ML-r2SCAN meta-GGA gives a neutral Ge vacancy in AgGeF3 [Pbca] (Ge-rich) a defect formation energy of 2.97 eV.

ML-r2SCAN meta-GGA gives a neutral vacant oxygen site in cubic Ca6BiO8 [Fm-3m] (O-rich chemical potentials) a defect formation energy of 3.16 eV.

ML-r2SCAN meta-GGA predicts that a neutral vacant strontium site in orthorhombic SrMg2O3 [Cmmm] (Sr-rich chemical potentials) has a defect formation energy of 7.68 eV.

ML-r2SCAN meta-GGA gives a neutral Ge vacancy in Ag2BeGeSe4 [I-42m] (Ge-rich) a defect formation energy of 2.65 eV.

ML-r2SCAN meta-GGA gives a neutral Ni vacancy in SrNiB [P-6m2] (Ni-rich) a defect formation energy of 1.37 eV.

ML-r2SCAN meta-GGA predicts that a neutral vacant zinc site in trigonal Nb5ZnFe3Pd [P-3] (Zn-rich chemical potentials) has a defect formation energy of 2.13 eV.

ML-r2SCAN+rVV10 predicts that a neutral vacant selenium site in monoclinic GaSi2Ge2Se7 [P2_1/c] (Se-rich chemical potentials) has a defect formation energy of 1.87 eV.

ML-r2SCAN meta-GGA gives a neutral vacant selenium site in cubic Se3Sn [Pm-3n] (Se-rich chemical potentials) a defect formation energy of 0.09 eV.

ML-r2SCAN meta-GGA predicts that a neutral vacant nitrogen site in rhombohedral ordered Hf0.25Ti0.75N [R-3m] (N-rich chemical potentials) has a defect formation energy of 3.08 eV.

ML-r2SCAN meta-GGA predicts that a neutral vacant nitrogen site in tetragonal SrNi2Si2N [I4/mmm] (N-rich chemical potentials) has a defect formation energy of 2.49 eV.

ML-r2SCAN meta-GGA predicts that a neutral Yb vacancy in YbMg8V3O12 [P-3m1] (Yb-rich) has a defect formation energy of 2.44 eV.

ML-r2SCAN+rVV10 gives a neutral vacant nickel site in cubic NiZnAs [F-43m] (Ni-rich chemical potentials) a defect formation energy of 0.46 eV.

ML-r2SCAN meta-GGA predicts that a neutral N vacancy in AlZr4N2S [P-6m2] (N-rich) has a defect formation energy of 3.92 eV.

ML-r2SCAN meta-GGA gives a neutral vacant hydrogen site in triclinic C10H18CaO5 [P-1] (H-rich chemical potentials) a defect formation energy of 1.85 eV.

ML-r2SCAN meta-GGA predicts that a neutral La vacancy in La6Al2GaNi3 [C2/c] (La-rich) has a defect formation energy of 1.94 eV.

ML-r2SCAN meta-GGA gives a neutral Ba vacancy in BaCu5In [Pnma] (Ba-rich) a defect formation energy of 2.08 eV.